Surrogate-model predictions

{"formula": "diamond cubic Si", "case": "C_i-Cr_i pair", "xc": "ML-predicted HSE06", "remark": "shallow levels aren't counted", "transition level above valence band (+1/0) [eV]": 0.25}
{"formula": "monoclinic HfO2", "case": "Nb on Hf's site next to interstitial F", "xc": "ML-HSE06", "remark": "shallow levels aren't counted", "-1/-2 thermodynamic level (from VBM) [eV]": 4.68}
{"formula": "quartz (SiO2)", "sg": "P3221", "case": "Zr-for-Si substitution next to an interstitial vanadium atom", "xc": "ML-predicted hybrid DFT (HSE06)", "remark": "shallow levels aren't counted", "(+2/+1) CTL above the VBM [eV]": 3.08}
{"formula": "wurtzite AlN", "case": "As_N-Be_Al complex", "xc": "ML-predicted HSE06", "remark": "shallow levels aren't counted", "+4/+3 charge-state transition energy above the VBM [eV]": 0.25}
{"formula": "diamond", "case": "first-neighbour pair formed by one Ca atom in place of a host C atom and the Fe interstitial", "xc": "ML-estimated HSE06", "remark": "shallow levels aren't counted", "(+1/0) level measured from the valence band maximum [eV]": 1.81}
{"formula": "α-Al2O3", "sg": "R-3c", "case": "hydrogen atom at an interstitial site beside substitutional sulfur on the oxygen sublattice", "xc": "ML-HSE06", "remark": "shallow levels aren't counted", "+3/+1 level, VBM-referenced [eV]": 1.11}
{"formula": "hexagonal La2O3", "case": "nearest-neighbor pair of a Cr interstitial and Ge replacing a La atom", "xc": "ML-predicted HSE06", "remark": "shallow levels aren't counted", "transition level above valence band (0/-1) [eV]": 3.74}
{"formula": "wurtzite GaN", "sg": "P63mc", "case": "Hf replacing a Ga atom next to a Ga interstitial", "xc": "ML-estimated HSE06", "remark": "shallow levels aren't counted", "+4/+2 level, VBM-referenced [eV]": 1.52}
{"formula": "zinc-blende BN", "case": "Cu at a B site next to a K interstitial", "xc": "ML-HSE06", "remark": "shallow levels aren't counted", "ε(0/-1) − E_V [eV]": 2.3}
{"formula": "HfZrO4", "sg": "Pc", "case": "nearest-neighbour configuration of a single La atom replacing Hf and one Li atom in place of a host Hf atom, an ordered alloy", "xc": "ML-predicted HSE06", "remark": "shallow levels aren't counted", "0/-1 level, VBM-referenced [eV]": 1.15}
{"formula": "bixbyite In2O3", "case": "C occupying one In site with substitutional Ca on the In site as its nearest neighbour", "xc": "estimated HSE06", "remark": "shallow levels aren't counted", "+2/+1 level, VBM-referenced [eV]": 0.27}